Task: estimate the ML-r2SCAN+rVV10 result for Ba2TiS4 [P21/m].
Answer: hydrostatic bulk modulus 35 GPa